Properties predicted by machine learning for materials that may not exist

Q: What does ML-HSE give for C on P's site in ScGaP2 (I-42d) (remark: further charges may be stable)?
A: The acceptor ionization energy (0/-1) is 0.22 eV.

Task: estimate the ML-HSE result for Zr on the O site in cubic MoO54Zr26 (#225) (remark: further charges may be stable).
Answer: acceptor ionization energy (0/-1) 3.08 eV

Q: What does ML-DD-RSH-CAM give for substitutional B on the Sn site in stannite BeCu2S4Sn (remark: further charges may be stable)?
A: The acceptor ionization energy (0/-1) is 0.54 eV.

Q: What does ML-HSE give for interstitial Co in CaFe2O4-type CaCo2O4 (remark: further charges may be stable)?
A: The acceptor ionization energy (0/-1) is 2.90 eV.

Q: What does ML-DD-RSH-CAM give for substitutional S on the F site in orthorhombic F4Pd (#43) (remark: further charges may be stable)?
A: The acceptor ionization energy (0/-1) is 4.38 eV.

Task: estimate the ML-r²SCAN with HSE06 band edges result for C on O's site in CuAlO2 (R-3m) (remark: further charges may be stable).
Answer: acceptor ionization energy (0/-1) 1.75 eV

Q: What does ML-DD-RSH-CAM give for substitutional Mg on the Al site in cubic AlF3 (#214) (remark: further charges may be stable)?
A: The acceptor ionization energy (0/-1) is 4.56 eV.

Task: estimate the ML-r²SCAN with HSE06 band edges result for interstitial O in La2Pt2O7 (C2/m) (remark: further charges may be stable).
Answer: acceptor ionization energy (0/-1) 1.27 eV

Task: estimate the ML-HSE result for substitutional Mg on the Sc site in orthorhombic S3Sc2 (#70) (remark: further charges may be stable).
Answer: acceptor ionization energy (0/-1) 0.02 eV

Q: What does ML-r²SCAN with HSE06 band edges give for an Ag vacancy in tetragonal Ag4GeO4 (#86) (remark: further charges may be stable)?
A: The acceptor ionization energy (0/-1) is 0.35 eV.

Task: estimate the ML-DD-RSH-CAM result for Br vacancy in NdOBr (P4/nmm) (remark: further charges may be stable; 4f levels left out).
Answer: acceptor ionization energy (0/-1) 5.64 eV

Q: What does ML-r²SCAN with HSE06 band edges give for interstitial N in Ba10SnGe3N12 (P-1) (remark: further charges may be stable)?
A: The acceptor ionization energy (0/-1) is 1.49 eV.

Q: What does ML-DD-RSH-CAM give for substitutional Y on the Cd site in rhombohedral Al2CdSe4 (#166) (remark: further charges may be stable)?
A: The acceptor ionization energy (0/-1) is 2.04 eV.

Q: What does ML-DD-RSH-CAM give for substitutional Mo on the P site in isokite (CaFMgO4P) (remark: further charges may be stable)?
A: The acceptor ionization energy (0/-1) is 7.49 eV.

Task: estimate the ML-r²SCAN with HSE06 band edges result for a Sn vacancy in tetragonal As2Ga4SSn (#121) (remark: further charges may be stable).
Answer: acceptor ionization energy (0/-1) 0.56 eV

Q: What does ML-r²SCAN+rVV10 with HSE06 band edges give for substitutional S on the P site in cubic Ga3P3Sr (#204) (remark: further charges may be stable)?
A: The acceptor ionization energy (0/-1) is 0.89 eV.